Estimates, from a fitted model

For each compound: ML-estimated volume per atom [Å³/atom]; ML-estimated Vickers hardness H_V [GPa]; ML-estimated bulk modulus B [GPa]; ML-estimated formation enthalpy [eV/atom]; ML-estimated Young's modulus [GPa]
GeOF4: 14.35 2.20 15.3 -1.90 28.3
Ca$_2$CBr$_2$O$_3$: 19.21 1.63 33.3 -2.43 38.0
Re$_2$Cs$_3$I$_9$: 42.8 0.75 10.3 -0.88 13.5
Bi$_{11}$MgNd$_{14}$: 30.9 2.48 60 -1.01 74
CsRbSiF$_6$: 18.22 1.24 18.5 -3.38 20.8
YGa$_3$: 19.26 2.03 73 -0.59 96
HoN$_2$: 11.72 14.7 172 -1.14 251
AgLi$_{31}$C$_2$Br$_3$N$_{11}$: 12.29 3.33 43.0 -0.69 72